Estimates, from a fitted model

# ML-estimated compression modulus [GPa]; ML-estimated tensile modulus [GPa]; ML-estimated formation energy [eV/atom]; ML-estimated thermal conductivity [W m⁻¹ K⁻¹]
Mo4C3 320, 435, -0.18, 23.4
Ca5As3H0.025O12.025F0.975 87, 98, -2.75, 2.16
TaSbRh2O8 222, 248, -1.77, 9.1
Fe5Ag3O9 144, 115, -1.28, 3.63
SrAgSeCl 45.0, 55, -1.65, 0.86
KO8 12.9, 19.8, -0.27, 1.36
Yb2Ge5O13 132, 163, -2.49, 5.00
NdFeAsO0.9F0.1 96, 122, -1.94, 3.18